Machine-learning estimates, not calculations

One Y atom in place of a host Mo atom next to a single Cu atom replacing Mo in 2H-MoS2 was studied in ML-predicted HSE06, where its energy released by the reaction Cu_Mo(0) + Y_Mo(-1) + h⁺ → Cu_Mo–Y_Mo(0) equals 0.83 eV.
A complex of Sn substituting for Ga and K at an interstitial site at nearest-neighbour separation in wurtzite GaN was studied in surrogate HSE06, where its binding energy, neutral complex from neutral partners equals -0.23 eV.
Within estimated HSE06, the Sr_C-F_i pair in 4H-SiC is found to have a binding energy (positive if they attract) (Sr_C(+2) + F_i(-1) → Sr_C–F_i(+1)) of 2.49 eV.
Within ML-estimated HSE06, B on In's site next to F on P's site in zinc-blende InP is found to have a charge-conserving binding energy for B_In(0) + F_P(0) → B_In–F_P(0) of 0.7 eV.
The first-neighbour pair formed by the Sr-on-Hf substitution and one Ti atom in place of a host Zr atom in HfZrO4 in Pc (an ordered alloy) was studied in surrogate HSE06, where its binding energy with pair and constituents neutral equals 0.61 eV.
The 1NN complex of Ga on the B sublattice with an empty B lattice site in cubic BAs was studied in ML-predicted HSE06, where its binding energy (Fermi level at mid-gap) equals 0.52 eV.
A Sr_W substitution beside fluorine substituting for selenium in bulk 2H-WSe2 was studied in ML-HSE06, where its fixed-charge binding energy (q = 0) equals 2.16 eV.
Within ML-estimated HSE06, the V_N-Li_i complex in β-Si3N4 is found to have a binding energy when E_F lies at the valence band's top of -1.28 eV.
Within estimated HSE06, a Mg atom occupying a Ga site beside C substituting for Ga in β-Ga2O3 is found to have a binding energy with pair and constituents neutral of 4.1 eV.
Within ML-HSE06, a nearest-neighbor pair of a nitrogen interstitial and substitutional silicon on the zinc sublattice in InGaZnO4 in P2/m (an ordered alloy) is found to have a complex binding energy, Si_Zn(+2) + N_i(+1) → Si_Zn–N_i(+3) of -0.61 eV.
Within estimated HSE06, the nearest-neighbour configuration of the In_Zr substitutional defect and Ti on the Zr sublattice in monoclinic ZrO2 in P21/c is found to have a binding energy for E_F pinned at the conduction band's bottom of -0.23 eV.
Within ML-estimated HSE06, Nb on Zn's site next to Ta on Zn's site in zinc-blende ZnTe is found to have an equilibrium binding energy at the conduction band's bottom of -0.29 eV.
The 1NN complex of the Zn-on-Ge substitution with an extra F atom between lattice sites in rutile GeO2 in P42/mnm was studied in estimated HSE06, where its pair binding energy (Zn_Ge(0) + F_i(+1) → Zn_Ge–F_i(+1)) equals 0.99 eV.
Within surrogate HSE06, a single S atom replacing N adjacent to Al substituting for B in h-BN in P63/mmc is found to have a pair binding energy at total charge 0 of 1.35 eV.
Substitutional Cl on the O site directly beside Y at a site normally held by Si in Si2N2O in Cmc21 was studied in ML-predicted HSE06, where its defect-pair binding energy for Cl_O(+1) + Y_Si(+1) → Cl_O–Y_Si(+2) equals 0.66 eV.
Te on As's site next to interstitial Be in In0.5Ga0.5As, with In and Ga in alternate (001) planes (the real alloy is mostly random) was studied in ML-HSE06, where its binding energy when E_F lies at mid-gap equals -0.77 eV.
Ba on Mg's site next to I on O's site in MgO in Fm-3m was studied in estimated HSE06, where its binding energy for Ba_Mg(0) + I_O(-1) → Ba_Mg–I_O(-1) equals 0.78 eV.
Within ML-estimated HSE06, the Te-on-O substitution with a vacant O site as its nearest neighbour in ZrSiO4 in I41/amd is found to have an energy gain upon Te_O(0) + v_O(-2) → Te_O–v_O(-2) of 1.41 eV.
Te on O's site next to interstitial Mn in cubic Sc2O3 was studied in estimated HSE06, where its energy released by the reaction Te_O(+2) + Mn_i(+4) → Te_O–Mn_i(+6) equals -1.22 eV.
Within ML-HSE06, one Zn atom in place of a host Ce atom with Y on the Ce sublattice as its nearest neighbour in ceria (CeO2) in Fm-3m is found to have a complex binding energy with E_F at mid-gap of 0.05 eV.
Ba substituting for Al paired with Ge in place of one Al atom in α-Al2O3 was studied in ML-estimated HSE06, where its binding energy at E_F = the valence band's top equals -0.14 eV.
Interstitial H next to interstitial N in zinc-blende SiGe in F-43m (an ordered alloy) was studied in ML-estimated HSE06, where its E_B (neutral) equals 2.23 eV.
Within ML-HSE06, a nearest-neighbor pair of interstitial oxygen and selenium substituting for oxygen in α-quartz SiO2 is found to have a binding energy evaluated at the conduction band's bottom of 0.88 eV.
Within ML-predicted hybrid DFT (HSE06), a pair made of In at a substitutional site and an interstitial vanadium atom in c-silicon is found to have a pairing energy (energy cost of separating the pair) for In_{Si}′ + vanadiumᵢ•• ⇌ (In_{Si}-vanadiumᵢ)• of 1.12 eV.